Estimates, from a fitted model

Columns: ML-estimated bandgap [electron volts]; ML-estimated formation enthalpy [eV atom⁻¹]
Bi0.99Sb0.01La15O24 = 4.48 -3.56
CsPSe2 (space group Pbca) = 2.08 -0.71
Ho0.2Al0.8H3 = 4.26 -0.12
KAu = 1.78 -0.26
K4PbSe3 = 1.91 -1.10
BeBi2Se4 = 0.74 -0.46
Gd3MoCl3O6 = 3.12 -3.00
K2S0.1Te0.9O4 = 3.64 -1.76